# Predictions of a model fitted to DFT (not simulated directly)

According to ML-G0W0 with spin-orbit coupling, SbAsSeS2 (space group Pnma) has an estimated electronic band gap of 1.42 eV.
At the ML-HSE06 level, rhombohedral Rb2K2CeSe4 (space group R-3m, rhombohedral) shows an estimated electronic band gap of 1.77 eV.
At the ML-HSE06 level, orthorhombic Cs2AgO(NO3) (space group Pca21, orthorhombic) shows an estimated electronic band gap of 2.18 eV.
According to ML-HSE06 with spin-orbit coupling, HfH2 (space group I4/mmm) has an estimated electronic band gap of 0.00 eV.
At the ML-DD-r²SCANH with spin-orbit coupling level, orthorhombic CsRbCuAs (space group Pmn21, orthorhombic) shows an estimated electronic band gap of 1.78 eV.
At the ML-DD-RSH-CAM with spin-orbit coupling level, ScSbS3 (space group C2/m) shows an estimated electronic band gap of 1.63 eV.
According to ML-HSE06, monoclinic BaNa2F7 (space group C2/m, monoclinic) has an estimated electronic band gap of 2.99 eV.
According to ML-HSE06, tetragonal KTlIn2Cl8 (space group I-4, tetragonal) has an estimated electronic band gap of 4.72 eV.
At the ML-HSE06 level, tetragonal ScAl2Cu4Ge3Te9 (space group I-42m, tetragonal) shows an estimated electronic band gap of 0.00 eV.
According to ML-DD-RSH-CAM with spin-orbit coupling, monoclinic H14C13Cl2O2 (space group P21, monoclinic) has an estimated electronic band gap of 6.53 eV.
According to ML-HSE06, orthorhombic CsSm2Ag3Te5 (space group Cmcm, orthorhombic) (remark: 4f levels left out) has an estimated electronic band gap of 1.56 eV.
At the ML-HSEsol level, orthorhombic MgAu4I3Br2 (space group C2221, orthorhombic) shows an estimated electronic band gap of 1.55 eV.
According to ML-HSE06, tetragonal NaLi2Al3Sb2Te2Cl2 (space group P-4m2, tetragonal) has an estimated electronic band gap of 1.97 eV.
At the ML-HSE06 level, orthorhombic Cs(HF)(H2PO4) (space group Pbca, orthorhombic) shows an estimated electronic band gap of 7.64 eV.
According to ML-HSE06, triclinic Li4CaTi29PtN42 (space group P1, triclinic) has an estimated electronic band gap of 1.36 eV.
At the ML-HSEsol level, rhombohedral LuBe8Co15S32 (space group R-3m, rhombohedral) shows an estimated electronic band gap of 1.61 eV.
At the ML-HSE06 level, orthorhombic In3AuO6 (space group Pmmn, orthorhombic) shows an estimated electronic band gap of 2.45 eV.
According to ML-HSE06, hexagonal K3Al2H9 (space group P63/mmc, hexagonal) has an estimated electronic band gap of 4.09 eV.
According to ML-HSE06, Sn5Sb5Te8Au2 (space group I4/mmm) has an estimated electronic band gap of 0.00 eV.
At the ML-HSE06 level, trigonal sodium zirconium oxide (space group P321, trigonal) shows an estimated electronic band gap of 5.86 eV.
According to ML-DD-r²SCANH with spin-orbit coupling, trigonal SrCaO(O2) (space group P3m1, trigonal) has an estimated electronic band gap of 6.43 eV.
At the ML-HSE06 level, tetragonal CaCe2Mg2Ga6 (space group P42/mmc, tetragonal) shows an estimated electronic band gap of 0.00 eV.
According to ML-GW (G0W0@HSE06), monoclinic Sr3Ag2HgGeTe9S (space group P21, monoclinic) has an estimated electronic band gap of 1.23 eV.
At the ML-HSE06 level, Ba5W3Se2F30 (space group C2/c) shows an estimated electronic band gap of 3.56 eV.